Within ML-r2SCAN meta-GGA, CaNbSn₄ (Cmmm, no. 65) is found to have a plasmonic quality −ε1/ε2 at 633 nm of 0.06.

Within ML-r2SCAN meta-GGA, Ni₄₇PtCu₁₆ (I4/mmm, no. 139) is found to have a plasmonic quality −ε1/ε2 at 633 nm of 0.69.

LaFe₃AsPt₃Rh₆ (I4mm, no. 107) was studied in ML-r2SCAN meta-GGA, where its plasmonic quality −ε1/ε2 at 633 nm equals 0.09.

Within ML-r2SCAN meta-GGA, Mg₅AgAu₆ (Immm, no. 71) is found to have a plasmonic quality −ε1/ε2 at 633 nm of 1.85.